Estimated by a model fitted to DFT

With ML-estimated HSE06, we obtain for the Be_Zr-Ti_Hf complex in HfZrO4 (space group Pc) (an ordered alloy) (remark: shallow levels aren't counted) a transition level above valence band (-2/-3) of 4.12 eV.
Calculations on the Ga_P-Mg_In pair in zinc-blende InP with ML-predicted HSE06 (remark: shallow levels aren't counted) yield a ε(+3/+1) above the valence band maximum of 0.39 eV.
Calculations on the nearest-neighbour pair of the Al_Hf substitutional defect and Br at a site normally held by O in monoclinic HfO2 (space group P21/c) with estimated HSE06 (remark: shallow levels aren't counted) yield an energy of the +2/0 transition above the valence band top of 1.13 eV.
With surrogate HSE06, we obtain for the Ag_Si-Mn_i pair in diamond cubic Si (remark: shallow levels aren't counted) a transition level above valence band (+1/0) of 0.33 eV.
With ML-predicted HSE06, we obtain for the nearest-neighbour configuration of the Sn_Al substitutional defect and the N monovacancy in wurtzite AlN (remark: shallow levels aren't counted) a thermodynamic charge transition level (+2/+1) from the valence band of 2.93 eV.
With ML-predicted HSE06, we obtain for substitutional Si on the Zr site next to the Be interstitial in monoclinic ZrO2 (space group P21/c) (remark: shallow levels aren't counted) a transition level above valence band (-1/-2) of 5 eV.
With estimated HSE06, we obtain for carbon substituting for oxygen next to sodium replacing an aluminum atom in α-Al2O3 (remark: shallow levels aren't counted) a location of ε(-2/-3) above the valence band edge of 5.23 eV.
Calculations on zirconium replacing a scandium atom beside a beryllium atom occupying a scandium site in bixbyite Sc2O3 with surrogate HSE06 (remark: shallow levels aren't counted) yield a thermodynamic charge transition level (+1/0) from the valence band of 0.82 eV.